compound; space group; theory; result
Sc3Hf5; Cmmm; ML-DFT (r2SCAN); longitudinal sound velocity 3.90 km/s
NaNi2Cl5; C2/c; ML-DFT (r2SCAN); r²SCAN bandgap excluding SOC 2.13 eV